Rough figures, taken from calculations and perturbed at random

β-gallium oxide (#12), substitutional Zn on the Ga site paired with substitutional Li on the Ga site | approximate DFT-HSE06 | association energy (positive = bound) for neutral defects: 1.14 eV
monoclinic HfO2 (P21/c), Ta on Hf's site next to Y on Hf's site | approximate DFT-HSE06 | acceptor ionization energy (-1/0): 4.53 eV
α-calcium fluoride, F interstitial paired with substitutional La on the Ca site | approximate DFT-HSE06 | association energy (positive = bound) for La_{Ca}• + F_{i}′ → (La_{Ca}–F_{i})×: 0.83 eV
hexagonal lanthanum oxide, substitutional Y on the La site paired with substitutional Hf on the La site | approximate DFT-HSE06 | acceptor ionization energy (-1/0): 4.96 eV
alpha-gallium nitride, substitutional Li on the Ga site paired with substitutional Fe on the Ga site | approximate DFT-HSE06 | association energy (positive = bound) for E_F at midgap: 0.21 eV
disilicon dinitride oxide (Si2N2O) (#36), vacancy on the N sublattice paired with substitutional F on the O site | approximate DFT-HSE06 (remark: F_O–v_N(0) can rearrange into a lower defect; F_O–v_N can rearrange into a lower defect) | acceptor ionization energy (-1/0): 5.1 eV
diamond cubic Si (Fd-3m), Ge on Si's site next to interstitial Si | approximate DFT-HSE06 | (0/+2) defect level above the top of the valence band: 1.06 eV
diamond-cubic Ge (Fd-3m), Al on Ge's site next to In on Ge's site | approximate DFT-HSE06 | association energy (positive = bound) for Al_{Ge}′ + In_{Ge}′ + h⁺ → (Al_{Ge}–In_{Ge})′: 0.03 eV
cubic yttrium oxide, substitutional Zr on the Y site paired with substitutional Hf on the Y site | approximate DFT-HSE06 | association energy (positive = bound) for Fermi level at the host's own trapped hole's level: -0.01 eV
wurtzite aluminum nitride (#186), vacancy on the N sublattice paired with substitutional Ge on the Al site | approximate DFT-HSE06 | (+2/+3) defect level below the bottom of the conduction band: 5.78 eV
HZO (HfZrO4) (#7), substitutional W on the Hf site, chemically ordered alloy | approximate DFT-HSE06 (remark: some electrons of W_Hf(-4) may be the host's own; some electrons of W_Hf(-6) may be the host's own; W_Hf(-6) may not be converged; the host may rearrange around W_Hf(-6)) | (-6/-4) defect level above the top of the valence band: 5.51 eV
wurtzite beryllium oxide, vacancy on the Be sublattice paired with substitutional B on the Be site | approximate DFT-HSE06 | association energy (positive = bound) for E_F at midgap: 1.55 eV